Approximate values from a learned model (not simulated directly):

Task: estimate the ML-r2SCAN with HSE06's shift result for amorphous Hf50Te24B17Ni9 oxynitride with 16% N (remark: a learned potential made the glass; this method failed a lab check).
Answer: estimated Tauc gap 3.58 eV